Predictions of a model fitted to DFT for materials that may not exist (not first-principles results).

Compound & Space group & System & Theory & Result \\
\hline
bismuth oxyfluoride (BiOF) & R$\bar{3}$m & (0001) surface & ML-r2SCAN & adsorption energy of O by r2SCAN 3.50 eV \\
barium iron tantalate (Ba$_2$FeTaO$_6$) & P2$_1$/c & (100) surface & ML-RPBE & adsorption energy of H by RPBE -0.21 eV \\
(110) CuCa$_2$O$_4$ surface & I4$_1$/amd & - & ML-r2SCAN & adsorption energy of CO by r2SCAN -1.12 eV \\
(103) BaCo$_2$Ge$_2$ surface & I4/mmm & - & ML-RPBE & adsorption energy of OH by RPBE -0.73 eV \\
Ti3In2C2 & P-3m1 & (10-12) surface & an ML model of the study of adsorption in HSE06 (starting from r2SCAN's structures) & adsorption energy of Cl by HSE06 -2.25 eV \\
(10$\bar{1}$4) MnV$_4$O$_5$ surface & R$\bar{3}$m & - & ML-r2SCAN & adsorption energy of NH3 by r2SCAN -0.92 eV \\
FeAl(BO3)2 & R-3 & (10-14) surface & ML-BEEF-vdW, on RPBE's structures & adsorption energy of H by BEEF-vdW -0.69 eV \\
(010) Ta$_5$Se$_4$ surface & P2$_1$/c & - & ML-r2SCAN & adsorption energy of H2O by r2SCAN -0.69 eV \\
(001) Ba$_2$Be$_2$P$_3$ surface & P4mm & - & ML-RPBE & adsorption energy of H by RPBE -0.01 eV \\
Li2SiSb & P4/mmm & (100) surface & ML-RPBE & adsorption energy of O by RPBE -1.13 eV \\
(3$\bar{1}$$\bar{2}$1) MgAu$_3$Zn$_3$ surface & R$\bar{3}$ & - & ML-RPBE & adsorption energy of S by RPBE -0.91 eV \\
(101) Co$_4$Rh$_3$ surface & I4/mmm & - & an ML model of the study of adsorption in HSE06 (starting from r2SCAN's structures) & adsorption energy of CO by HSE06 -1.96 eV \\